About these data: all values are estimated by a machine-learned model of the named method and are neither calculated nor measured. Some random noise has been added.

Checked the ML-predicted HSE06 defect-defect binding energy for interstitial Nb with substitutional Cr on the Ge site as its nearest neighbour in Ge (remark: all defects neutral) and got about 2.41 eV.
Checked the ML-predicted HSE06 neutral complex binding energy for the Y-on-Si substitution adjacent to a single H atom replacing Si in SiGe and got 2.1 eV.
Estimated defect-pair binding energy for the nearest-neighbour configuration of Ru occupying one Ge site and the Ta interstitial in SiGe (F-43m) (remark: all defects neutral) (ML-predicted HSE06): 1.7 eV.
System: SiGe, ordered as zinc blende (the real alloy is random) containing Br on the Si sublattice and the Y_Si substitutional defect as nearest neighbours; functional: ML-predicted HSE06; pair binding strength (energy by which the neutral pair lies below its separate neutral constituents): 1.87 eV.
If you need the pairwise binding energy for SiGe, ordered as zinc blende (the real alloy is random) containing Cd at a site normally held by Si and interstitial O as nearest neighbours (remark: all defects neutral), ML-predicted HSE06 gives 0.4 eV.
The defect-pair binding energy that ML-predicted HSE06 assigns to the nearest-neighbour pair of Mn substituting for Si and Pd at an interstitial site in SiGe (remark: all defects neutral) is about 1.5 eV.
Question: For F on the Ge sublattice and a single Na atom replacing Si side by side in SiGe (F-43m), what is the neutral-pair binding energy in ML-predicted HSE06? Answer: 3.6 eV.
For a single Cu interstitial added to a complex of one vacancy and one S on adjoining lattice sites in germanium, the interstitial binding energy (relative to the existing neutral cluster and a distant neutral interstitial, positive if bound) expected from ML-predicted HSE06 is 3.34 eV.
The table lists the ML-predicted HSE06 neutral-state binding energy for the nearest-neighbour configuration of an interstitial Cr atom and the Zr_Si substitutional defect in silicon as 1.1 eV.
Our ML-predicted HSE06 estimate of the binding energy (energy released when two neutral defects form a neutral pair) for an interstitial Fe atom with Ag occupying one Ge site as its nearest neighbour in germanium is about 1.38 eV.
ML-predicted HSE06 | Ba substituting for Si in the first coordination shell of one C atom in place of a host Si atom in silicon | pair binding strength (energy by which the neutral pair lies below its separate neutral constituents) | 1.5 eV
[ML-predicted HSE06] The defect binding energy (pair and separate parts all uncharged, positive means bound) for the first-neighbour pair formed by interstitial Zn and Ru at an interstitial site in Ge (Fd-3m) is 1.48 eV.
The table lists the ML-predicted HSE06 binding energy (drop in energy from two distant neutral defects to one neutral pair) for the nearest-neighbour configuration of a single N atom replacing Ge and Ru occupying one Ge site in germanium as 1.58 eV.
The ML-predicted HSE06 functional places the total cluster binding energy for a vacant site bordered by one Al and three Bi in substitutional positions in Si (Fd-3m) (remark: all defects neutral) at about 6.8 eV.
The ML-predicted HSE06 prediction for the neutral binding energy (referenced to the two isolated neutral defects, positive if pairing is favoured) of the Ni_i defect adjacent to one S atom in an interstitial position in Ge is about 0.9 eV.
For the Pt_i defect directly beside one Ta atom in an interstitial position in SiGe, we find the ML-predicted HSE06 pair binding energy (neutral charge states, negative if unbound) to be 1.0 eV.
The entry for the defect in Ge (Fd-3m) made by adding an extra S atom between lattice sites to the dopant-decorated vacancy BV records the ML-predicted HSE06 interstitial detachment energy (cost of moving the added interstitial far from the cluster, all species neutral) as about 4.0 eV.
